Approximate values from a learned model.

formula	symmetry	case	theory	result
S₄SnTb₂	P2/m	(001) face	an ML model of the study of adsorption in HSE06 (starting from r2SCAN+rVV10's structures)	energy of sulfur adsorption with the Heyd–Scuseria–Ernzerhof (HSE06) functional 0.73 eV
Y3Fe5O12	Ia-3d	(100) surface	an ML model of the study of adsorption in HSE06 (starting from r2SCAN's structures)	OH adsorption energy (HSE06) 0.15 eV
C₂NbSc	P4/mmm	(110) face	an ML model of the study of adsorption in HSE06 (starting from r2SCAN's structures)	energy of hydrogen adsorption with the Heyd–Scuseria–Ernzerhof (HSE06) functional -0.83 eV
AgO₄Tc	I4₁/a	(001) face	an ML model of the study of adsorption in HSE06 (starting from r2SCAN's structures)	CO adsorption energy (HSE06) -0.21 eV